Estimated by a model fitted to DFT

formula  theory  remark  work of separation [J/m²]
Fm-3m TiN(100) on I4/mcm RbN3(001)  ML-predicted r2SCAN+rVV10  this method failed a lab check: work of separation  0.64
tetragonal FePt(100) grown on zinc-blende AlSb(110)  ML-predicted r2SCAN+rVV10  this method failed a lab check: work of separation  2.3
Cmc21 BaZnF4(010) on Fm-3m MgO(100)  ML-predicted r2SCAN+rVV10  -  0.41
bcc Ta(110) grown on cubic YIr2(111)  ML-predicted r2SCAN+rVV10  -  4.2
Fm-3m HgPo(110) on Cmc21 Ag2GeS3(110)  ML-predicted r2SCAN+rVV10  this method failed a lab check: work of separation  0.71
monoclinic TiO(001) grown on cubic DyH2(110)  ML-predicted r2SCAN+rVV10  -  2.28
β-W(100) grown on tetragonal InBi(001)  ML-predicted r2SCAN+rVV10  -  2.52
orthorhombic Fe3C(010) grown on trigonal La2O3(0001)  ML-predicted r2SCAN+rVV10  this method failed a lab check: work of separation  1.75
Immm Nb3B4(001) on P42/mnm RuO2(110)  ML-predicted r2SCAN+rVV10  -  4.63
tetragonal Hf3Ge2(100) grown on Ruddlesden-Popper Ba2ZrS4(001)  ML-predicted r2SCAN+rVV10  this method failed a lab check: work of separation  1.66
P63/mmc Ti2AlN(0001) on Fm-3m Rh(110)  ML-predicted r2SCAN+rVV10  -  6.01
rhombohedral Ti2O3(0001) grown on cubic CdTe(110)  ML-predicted r2SCAN+rVV10  this method failed a lab check: work of separation  0.45